These calculated values have been blurred a little, so none is exact

approximate HSE06 run on m-HfO2, empty Hf lattice site paired with the Sn_Hf substitutional defect at nearest-neighbour distance (remark: the host may rearrange around Sn_Hf–v_Hf(0); Sn_Hf–v_Hf can rearrange into a lower defect; the host may rearrange around v_Hf(0)) finished: neutral complex dissociation energy = -0.99 eV